Estimates, from a fitted model

Columns: ML-estimated Debye temperature [kelvin]; ML-estimated volume per atom [Å³]; ML-estimated modulus of compression [GPa]
Mo0.91Co0.09: 426 15.2 267
YAlAsO0.97Br0.03 (P4/nmm): 335 18.1 88
AlBH10C2: 322 10.0 8.9
PrSc3: 259 27 47.6
SrZn3Ni2As4: 262 18.4 67
ScMn2Ge2: 386 15.9 104
Na(NiSe)2: 226 18.2 47.5
CsCd2Se2: 153 31 25.0
CaB2Pt2C: 344 12.9 184
selenium disulfide: 164 26 10.8
Zr3S: 289 19.8 124
DyGeSn: 263 23 72
NbB2Rh2: 400 11.2 277
WAu: 280 16.2 246
Ta0.729Nb0.081CoSb: 327 17.8 149
Gd3Fe3P7O13: 417 13.7 85
HSn4: 171 25 36.4
Tb3Ag4Ge4: 297 19.9 92
GeAl2O5: 723 10.7 155
Y0.99Ni0.01: 242 33 41.2
Ni0.97Sn0.03: 444 11.1 184
Mn2Sn2Sb2OF2: 202 19.8 44.0
In3Au: 149 23 60
SrMn0.99Cu0.01Sn: 233 28 42.2
LaGe12Os4: 342 17.4 145
Yb2W2O9 (P2_1/c): 375 12.4 132
PbSBr: 145 27 29.4
Mo2AlN: 478 12.6 216
Nb0.98W0.02: 269 18.1 175
NbLuTi: 222 21 86
ZrHfTaO3: 417 12.7 216
Mn2Ba2CuAs2O2: 259 19.1 63